{"formula": "NbSn₂/F-terminated diamond (111)", "xc": "ML-r²SCAN", "interfacial energy [J/m²]": -4.29}
{"formula": "β-Al₀.₇₅In₀.₅Ga₀.₇₅O₃/β-AlₓIn₁₋ₓGaO₃ (x = 0.75) interface, coherently strained to (010)-oriented β-Al₀.₇₅In₀.₂₅GaO₃", "xc": "an ML model of a dielectric-dependent hybrid + SOC", "remark": "this method failed a lab check", "VBO (β-Al₀.₇₅In₀.₅Ga₀.₇₅O₃ − β-Al₀.₇₅In₀.₂₅GaO₃) [eV]": 0.03}
{"formula": "Ge₆Mn₆Ti", "sg": "P6/mmm", "xc": "ML-GGA-PBEsol", "ρ(300 K) [μΩ·cm]": 80}
{"formula": "CsF₃O₅SrV₂", "sg": "Pmm2", "xc": "ML-r²SCAN", "εs": 12.6}